Every entry in this file is a machine-learned estimate of what the listed functional would return, not a calculated or measured result. Some random noise has been added.

For reference, the ML-hybrid DFT (HSE06) interstitial detachment energy (cost of moving the added interstitial far from the cluster, all species neutral) for an interstitial Hf atom added to the vacancy-dopant cluster Al4V in diamond cubic silicon (#227) is 1.62 eV.
Within the ML-DFT (r2SCAN) approximation, the dopant segregation energy for Lu on Si(111) with an extra B atom between lattice sites at the interface (remark: an idealized interface) takes the value about -4.17 eV.
Turning to a defect pair of a Pd interstitial and a H atom occupying a C lattice site in 4H-silicon carbide (P6_3mc, hexagonal), the ML-hybrid DFT (HSE06) binding energy (positive if they attract) (between neutral defects) amounts to 5.48 eV.
The ML-hybrid DFT (HSE06) functional places the total binding energy (neutral cluster relative to all its separate neutral parts, positive if bound) for a dopant-vacancy complex of composition P2BeV in α-Ge at about 3.28 eV.
The ML-DFT (r2SCAN) prediction for the bulk-to-interface transfer energy (dopant energy at the best interface site minus that in the semiconductor) of the YIn3/Si(001) heterointerface hosting interstitial Li (remark: an idealized interface) is -0.7 eV.
The predicted segregation energy per dopant atom for Nb3Rh on Si(110) with the vanadium interstitial at the interface (remark: an idealized interface), using ML-DFT (r2SCAN), is -2.21 eV.
The ML-hybrid DFT (HSE06) functional places the binding energy Eb (energy cost of separating the pair) for neutral pair from neutral constituents for a vacancy of Ge next to Hf on Si's site in zinc-blende SiGe (F-43m, an ordered alloy) at 2.3 eV.
ML-hybrid DFT (HSE06) puts the complex binding energy (sum of the two neutral formation energies minus that of the neutral pair) for Se at a site normally held by S and substitutional Mg on the Mo site in adjacent positions in the ML MoS2 lattice at 0.6 eV.
For reference, the ML-r2SCAN+rVV10 interfacial work of separation for Pt(001)/α-cristobalite-type SiO2(101) with an amount of Mg equivalent to 0.83 ML between film and substrate (remark: this method failed a lab check: a work of adhesion's change between two substrates) is about 0.94 J m⁻².
Q: What is the ML-DFT (r2SCAN) interfacial dopant segregation energy for Bi substituting for Si at the interface of Ni3Sb (relaxed from COD 1537947) on Si(111) (remark: an idealized interface)? A: -1.0 eV.
Evaluating the work of separation (relaxed separated slabs minus the joined interface, per unit area, with the impurity on its preferred side) for the Bi(0001)/VC(001) interface with B at an areal density of 8.8 nm^-2 (remark: not checked against measurements) with ML-DFT (r2SCAN) gives 0.4 J m⁻².
